# Machine-learning estimates for materials that may not exist (not first-principles results)

| Crystal | Space group | Case | Functional | Remark | Result |
|---|---|---|---|---|---|
| W13Ru3 | Im-3m | - | ML-DFT-r2SCAN | - | bulk resistivity at room temperature 19.2 μΩ·cm |
| Pt(001) on TaN-ended Ta2N(11−21) (ε-Fe2N structure) | - | - | ML-r2SCAN+rVV10 | this method failed a lab check | work of separation (WoS) 5.19 J/m^2 |
| SiO2/HfO2 (amorphous, oxide dipole layer with Ac/Ga = 75/25) | - | - | ML-DFT-r2SCAN | a learned potential made the glass; this method failed a lab check; the HfO2 is largely crystalline | change in threshold voltage -0.498 V |
| In0.75Al0.1875Ga0.0625Sb–Al0.125In0.875Sb heterointerface, (110) orientation, at the in-plane lattice constant of InSb | - | - | ML-HSE06 with spin–orbit coupling | this method failed a lab check | conduction band offset Ec(second layer) − Ec(first layer) 0.01 eV |
| amorphous Se72Ge15Te13 | - | - | ML-r2SCAN with HSE06's shift | a learned potential made the glass; this method failed a lab check | estimated Tauc gap 1.35 eV |
| Ba4Al6O12Te | No. 217 | (2 1 1) facet, from the bulk band edges | ML-DFT-r2SCAN | - | ionization potential 4.81 eV |
| TlBaI3 | Cmcm | - | ML-r2SCAN and r2SCAN+rVV10 | - | electronic dielectric constant 4.23 |
| Ti3V2Fe8AsO24 | No. 2 | - | ML-r2SCAN+U and HSE06 | - | εs 24.4 |
| ordered AlSb0.75As0.25 | No. 121 | (1 0 2) facet | ML-DFT-r2SCAN | - | energy of fluorine adsorption with the regularized-restored SCAN (r²SCAN) functional -1.13 eV |
| Ca2ZrSnN4 | No. 10 | - | ML-DFT-HSE06 | - | electronic dielectric constant 6.79 |
| Ti5W3O20 | No. 1 | - | ML-DFT-HSE06 | - | electronic dielectric constant 4.71 |
| ordered MgTe0.5Se0.5 | No. 194 | magnesium on the tellurium site | ML-r2SCAN+rVV10 with HSE06 band edges | further charges may be stable | (0/+) CTL above the VBM 1.38 eV |
| Ca2Sb2O7 | Imma | F on O's site | ML-r2SCAN with HSE06 band edges | further charges may be stable | (-/0) CTL above the VBM 3.51 eV |
| CoH28C20Br2O13 | No. 2 | - | ML-r2SCAN+rVV10 | - | me* 12.1 mₑ |
| C18H19NO | No. 2 | absolute temperature 300 K | ML-r2SCAN+rVV10 | - | monoisotopic lattice thermal conductivity 1.67 W/m-K |
| β-Al0.25In0.5Ga1.25O3/β-Al1.25In0.25Ga0.5O3 on β-Al0.5In0.5GaO3(010) | - | - | an ML model of a dielectric-dependent hybrid with spin–orbit coupling | this method failed a lab check | conduction band offset Ec(second layer) − Ec(first layer) 0.92 eV |
| In2RuWSe6 | No. 166 | - | ML-r2SCAN+rVV10 | - | formation enthalpy -0.41 eV per atom |
| SrY2Si3O10 | No. 2 | substitutional fluorine impurity at the oxygen site, under the most favorable growth conditions for the defect | ML-r2SCAN with HSE06 band edges | further charges may be stable | defect formation energy at mid-gap 0.26 eV |
| InY3O6 | C2 | - | ML-r2SCANh | without LO-TO splitting | highest optical phonon frequency at Γ 602 cm-1 |
| amorphous Se60As28Si12 | - | - | ML-r2SCAN+D3 | a learned potential made the glass | estimated band gap Eg excluding band-tail states 1.92 eV |
| Ac3Ti3Pd2 | Pmmm | - | ML-DFT-r2SCAN | - | formation enthalpy -0.22 eV per atom |
| BaLaAgSeS2 | Cmcm | - | ML-DFT-HSE06 | - | estimated VBM–CBM gap 2.56 eV |
| K2W2O7 | P21/c | - | ML-DFT-HSE06 | - | electronic dielectric constant 3.64 |
| PbBi2Te4 in bilayer form | - | - | ML-r2SCAN+rVV10 | this method failed a lab check | interlayer separation energy 0.307 J/m^2 |
| Rh(001)/YTaO4(−111) (M′-fergusonite structure) interface | - | - | ML-r2SCAN+rVV10 with HSE06 band edges | - | n-SBH 2.27 eV |
| amorphous Nb56Zn28Si16 oxide | - | - | ML-r2SCAN+rVV10 | a learned potential made the glass | mass density 4.32 g/cc |
| Sr7Bi2S10 | No. 2 | - | ML-DFT-r2SCAN | - | estimated VBM–CBM gap 2.19 eV |
| amorphous Al30Se38S32 | - | - | ML-r2SCAN+rVV10 | a learned potential made the glass | mass density 3.27 g/cc |
| Na8As2S | No. 12 | - | ML-DFT-HSE06 | - | electronic dielectric constant 5.82 |
| Mg2Ni9Ge8 | P-31m | - | ML-DFT-r2SCAN | - | plasma frequency ωp 3.83 eV |
| CaAg6Ge2 | P4/mmm | (001) surface | ML-r2SCAN+rVV10 | - | surface formation energy 1.08 J/m^2 |
| Co(0001)/LiTaO3(11−20) (lithium niobate structure) interface | - | - | ML-r2SCAN+rVV10 with HSE06 band edges | - | n-SBH 1.47 eV |